Surrogate-model predictions for possibly hypothetical materials:

We ran ML-HSE06 + SOC on the Cu/Ge0.59375Si0.40625 heterojunction (substrate: Si(001)) (remark: this method failed a lab check) and found that its band offset CBM(second layer) − CBM(first layer) is -0.13 eV.
When In0.6875Al0.3125As0.5P0.5/In0.25Al0.5625Ga0.1875As0.25Sb0.75 on InP(001) is calculated with ML-HSE06 + SOC (remark: this method failed a lab check), the band offset CBM(second layer) − CBM(first layer) is 0.49 eV.
We ran ML-HSE06 + SOC on AlSb/In0.25Al0.75As0.5625Sb0.4375 on InP(001) (remark: this method failed a lab check) and found that its band offset CBM(second layer) − CBM(first layer) is 0.10 eV.
We ran ML-HSE06 + SOC on the Ge0.875Si0.125/Ge heterojunction (substrate: Si0.5Ge0.5(001)) (remark: this method failed a lab check) and found that its band offset CBM(second layer) − CBM(first layer) is 0.02 eV.